Estimates, from a fitted model

# ML-estimated fundamental gap [eV]; ML-estimated enthalpy of formation [eV/atom]; ML-estimated static relative permittivity
CaAs2SeO8 is 4.77 -1.71 9.1
K2Na2MnBr6 is 4.47 -1.74 6.6
AgLaGeSSe3 is 2.17 -1.06 13.9
TbScS3 is 2.01 -2.28 20.9
Ge0.85Sn0.15Sb4Te7 is 0.38 -0.16 223
RbAlBr3 [I4/mmm] is 3.97 -1.58 7.9
In3As0.2Sb0.8S3 is 1.46 -0.58 14.7
BiGaSeO6 is 3.63 -1.35 26.3
SeGe3S3 is 2.10 -0.35 11.4
MgBi2S0.3O5.7 is 2.94 -1.67 23.3
In2Rb2SiS6 is 3.24 -1.10 8.6
Cu0.02Sn0.98S2 is 2.06 -0.51 13.9
TiMnLa2O7 is 2.03 -3.29 34.7
Rb0.69Li0.31VO3 is 2.80 -2.43 10.2
CoK2Si3Se8 [P21, no. 4] is 2.09 -0.81 8.7
LuNaSe2 is 3.21 -1.87 12.1